These calculated values have been blurred a little, so none is exact

Compound & Symmetry & System & Functional & Remark & Result \\
\hline
α-Al2O3 & - & nearest-neighbor pair of an Al vacancy and Ge at an Al site & approximate HSE06 & Ge_Al–v_Al can rearrange into a lower defect; v_Al can rearrange into a lower defect & binding energy evaluated at mid-gap 1.65 eV \\
diamond cubic Si & - & nearest-neighbor pair of a Cu_i interstitial and In at a Si site & approximate HSE06 & - & binding energy at E_F = the valence band's top 0.66 eV \\
polar orthorhombic HfO2 & - & F substituting for O paired with Si substituting for Hf & approximate HSE06 & some electrons of F_O–Si_Hf(-2) may be the host's own & binding energy of the pair in charge state -2 1.4 eV \\
Hf0.5Zr0.5O2 in hafnia's polar orthorhombic form, with Hf and Zr in alternate (001) planes & - & F at a site normally held by O paired with one Sc atom in place of a host Hf atom at nearest-neighbour distance & approximate HSE06 & - & binding energy in the neutral charge state 4.84 eV \\
beta-Ga2O3 & - & nearest-neighbor pair of Zr at a Ga site and Zn substituting for Ga & approximate HSE06 & - & complex binding energy for total charge 0 0.11 eV \\
quartz (SiO2) & P3221 & missing O atom beside As at a Si site & approximate HSE06 & the host may rearrange around As_Si–v_O(+2); As_Si–v_O(+2) may not be converged & defect-pair binding energy for As_Si(+1) + v_O(+1) → As_Si–v_O(+2) 1.39 eV \\
α-quartz GeO2 & - & P_Ge-V_O pair & approximate HSE06 & P_Ge–v_O(0) is lower with its parts further apart & stabilization energy of the pair in P_Ge(+1) + v_O(0) + e⁻ → P_Ge–v_O(0) 0.04 eV \\
m-ZrO2 & - & Hf in place of one Zr atom beside Al in place of one Zr atom & approximate HSE06 & - & charge-conserving binding energy for Al_Zr(0) + Hf_Zr(0) → Al_Zr–Hf_Zr(0) -0.52 eV \\